# Properties predicted by machine learning (not calculations)

Within ML-HSE06, Ga$_4$P$_5$Y [I-4, tetragonal] is found to have an estimated band gap of 1.75 eV.
Within ML-HSE06, Co$_2$F$_5$O$_5$Pt$_3$ [P4/mcc, tetragonal] is found to have an estimated band gap of 1.49 eV.
Within ML-HSE06, CoMn$_{15}$O$_{32}$ [R-3m, rhombohedral] is found to have an estimated band gap of 2.93 eV.
Within ML-HSE06, tetragonal spinel CuO$_4$Rh$_2$ is found to have an estimated band gap of 1.12 eV.
Within ML-HSE06, Li2ScCuPbSe4 [Cmcm] is found to have an estimated band gap of 1.88 eV.
Within ML-HSE06, IrLi$_4$O$_6$Ru [C2, monoclinic] is found to have an estimated band gap of 1.17 eV.
As$_3$P$_2$SbY$_6$ [C2/m, monoclinic] was studied in ML-HSE06, where its estimated band gap equals 0.00 eV.
NiPdSe$_4$ [P2/m, monoclinic] was studied in ML-HSE06, where its estimated band gap equals 0.00 eV.
Within ML-HSE06, C$_4$CdN$_8$Zn$_3$ [C2, monoclinic] is found to have an estimated band gap of 4.07 eV.
Within ML-HSE06, As$_4$O$_6$S$_3$Sb$_8$Se$_9$ [P-1, triclinic] is found to have an estimated band gap of 1.74 eV.
Within ML-HSE06, O$_{11}$Sr$_4$Ta$_2$Te [P-31c, trigonal] is found to have an estimated band gap of 2.99 eV.
Ag$_2$In$_2$Mg$_3$S$_5$Se$_2$ [P6$_3$/mmc, hexagonal] was studied in ML-HSE06, where its estimated band gap equals 1.13 eV.
Within ML-HSE06, Co$_4$O$_8$Yb [C2/m, monoclinic] is found to have an estimated band gap of 2.44 eV.
Within ML-HSE06, Ca$_3$N$_6$Np$_2$Pu [C2/m, monoclinic] is found to have an estimated band gap of 0.46 eV.
Within ML-HSE06, CsSrCrO$_{3}$ [Imm2, No. 44] is found to have an estimated band gap of 3.23 eV.
NbNi$_2$Ru$_4$Sc [P2/m, monoclinic] was studied in ML-HSE06, where its estimated band gap equals 0.00 eV.
Within ML-DD-r2SCANH with spin-orbit coupling, AsO$_3$Tl [P2$_1$/c, monoclinic] is found to have an estimated band gap of 5.26 eV.
Within ML-DD-RSH-CAM with spin-orbit coupling, BaLiNaNb$_2$O$_7$ [P-1, triclinic] is found to have an estimated band gap of 5.92 eV.
Within ML-HSE06+D3, Na10CrGa2Ge6 [P21/m] is found to have an estimated band gap of 0.18 eV.
Within ML-HSE06, MgO$_6$SbSc$_2$ [Fm-3m, cubic] is found to have an estimated band gap of 0.07 eV.
In$_7$Na$_2$P$_9$Zn$_2$ [Imm2, orthorhombic] was studied in ML-HSE06, where its estimated band gap equals 1.09 eV.
Within ML-HSE06, AsCu$_2$RbSe$_4$ [I222, orthorhombic] is found to have an estimated band gap of 1.21 eV.
B$_6$GaIr$_2$ [Cmcm, orthorhombic] was studied in ML-HSE06, where its estimated band gap equals 0.00 eV.
Within ML-HSE06, AlGa$_3$Se$_6$ [C2/m, monoclinic] is found to have an estimated band gap of 1.75 eV.
CuMg$_2$Rh$_2$Se$_{10}$Zn$_2$ [P-4m2, tetragonal] was studied in ML-HSE06, where its estimated band gap equals 0.00 eV.
Within ML-GW (G₀W₀@r2SCAN), Ga$_2$STe$_2$ [Cc, monoclinic] is found to have an estimated band gap of 2.37 eV.
C$_9$H$_7$ClO$_2$S$_2$ [C2/m, monoclinic] was studied in ML-HSE06, where its estimated band gap equals 3.04 eV.
Cs$_2$LiNaS$_2$ [Ibam, orthorhombic] was studied in ML-HSE06, where its estimated band gap equals 3.70 eV.
Hg$_{12}$Se$_{15}$Te$_5$Zn$_8$ [Pmm2, orthorhombic] was studied in ML-HSE06, where its estimated band gap equals 0.46 eV.
Within ML-HSE06, Hf$_2$N$_6$ScZr$_3$ [C2/m, monoclinic] is found to have an estimated band gap of 0.00 eV.
Within ML-HSE06, C$_{12}$H$_{16}$B$_2$Mg [P2$_1$/c, monoclinic] is found to have an estimated band gap of 4.39 eV.
Within ML-HSE06, CaScRuO6 [P-31c] is found to have an estimated band gap of 0.63 eV.